# Approximate values from a learned model for possibly hypothetical materials

Calculations on Tl2Hg2US6 (C2/m, monoclinic) with ML-r²SCAN+rVV10 yield a hole effective mass of 1.15 m0.

With ML-r²SCAN+rVV10, we obtain for MoBS3 (P-3m1, trigonal) a hole effective mass of 0.87 m0.

With ML-DFT (r2SCAN), we obtain for Na5FeSn9TeO14 (C2, monoclinic) a hole effective mass of 2.78 m0.

With ML-r²SCAN+rVV10, we obtain for Bi2ZnSe4 (C2/m, monoclinic) a hole effective mass of 0.56 m0.

With ML-DFT (r2SCAN), we obtain for K2TlCd2F7 (I4/mmm, tetragonal) a hole effective mass of 2.07 m0.

With ML-r²SCAN+rVV10, we obtain for CsScBaBr6 (P312) a hole effective mass of 8.1 m0.

Calculations on RbAl2CrFe2O9 (P4, tetragonal) with ML-r²SCAN+U yield a hole effective mass of 6.2 m0.

With ML-r²SCAN+U, we obtain for Ba3PbNiO6 (R-3c, rhombohedral) a hole effective mass of 5.0 m0.

Calculations on KRaAsS4 (P2_1/m, monoclinic) with ML-r²SCAN+rVV10 yield a hole effective mass of 1.19 m0.

With ML-DFT (r2SCAN), we obtain for ZnInAl4As5Te (Pc, monoclinic) a hole effective mass of 0.59 m0.

Calculations on shortite Na2Ca2(CO3)3 with ML-r²SCAN+rVV10 yield a hole effective mass of 3.5 m0.

Calculations on GaSiO3 (Pna2_1, orthorhombic) with ML-DFT (r2SCAN) yield a hole effective mass of 8.3 m0.

With ML-DFT (r2SCAN), we obtain for Rb4Tl3MnO8 (C2/m, monoclinic) a hole effective mass of 4.8 m0.

With ML-r²SCAN+rVV10, we obtain for YAg5Te4 (C2/c) a hole effective mass of 0.39 m0.

With ML-r²SCAN+rVV10, we obtain for Sc5Sb10S20I2Br3 (P1) a hole effective mass of 2.06 m0.

Calculations on Ba3Co2O6 (C2/c, monoclinic) with ML-r²SCAN+U yield a hole effective mass of 8.5 m0.